Estimates for ideal, clean interfaces

P63/mmc Co(10-10) on P6222 NbGe2(10-10) / ML-estimated r2SCAN+rVV10 / work of separation W_sep: 3.42 J/m2
R3̄m CuRhO₂(011̄2) deposited on Fm3̄m GeTe(111) / ML-estimated r2SCAN+rVV10 / work of separation W_sep: 1.11 J/m2